Machine-learning estimates, not calculations

Bi (0001) on a C-ended WC (0001) substrate by surrogate r2SCAN+rVV10 (remark: this method has passed no lab check, and failed one on pairs that react) => interfacial cleavage energy 1.54 J m-2
R3m GeTe(11-20) on Pnma Ca2Sn(001) by surrogate r2SCAN+rVV10 => work of separation (WoS) 1.2 J m-2
Pnnm CuSe2(101) on P4/nmm TaMoN(001) by surrogate r2SCAN+rVV10 => work of separation (WoS) 1.43 J m-2
Ni<sub>3</sub>P (100)/As<sub>2</sub>O<sub>5</sub> (100) junction by surrogate r2SCAN+rVV10 (remark: this method failed a lab check: work of separation) => work of separation (WoS) 2.26 J m-2
Te (10-10)/Ar (100) junction by surrogate r2SCAN+rVV10 => work of separation (WoS) 0.14 J m-2
InTe (100)/Mg<sub>3</sub>Sb<sub>2</sub> (10-11) junction by surrogate r2SCAN+rVV10 (remark: this method failed a lab check: work of separation) => work of separation (WoS) 0.55 J m-2
Nb<sub>2</sub>C (100)/Pt<sub>2</sub>Ge (10-11) junction by surrogate r2SCAN+rVV10 => work of separation (WoS) 4.14 J m-2
body-centered cubic W (110)/TlCl (100) junction by surrogate r2SCAN+rVV10 (remark: this method failed a lab check: work of separation) => work of separation (WoS) 0.5 J m-2
Mo<sub>2</sub>C (010)/NbB (001) junction by surrogate r2SCAN+rVV10 => work of separation (WoS) 4.68 J m-2
P-6m2 WC(10-11) on P-3m1 TiTe2(0001) by surrogate r2SCAN+rVV10 => work of separation (WoS) 1.41 J m-2
LaPb<sub>3</sub> (100)/CrI<sub>3</sub> (0001) junction by surrogate r2SCAN+rVV10 (remark: this method failed a lab check: work of separation) => work of separation (WoS) 0.72 J m-2
Pm-3m YPd3(110) on Im-3m Li(100) by surrogate r2SCAN+rVV10 => work of separation (WoS) 2.57 J m-2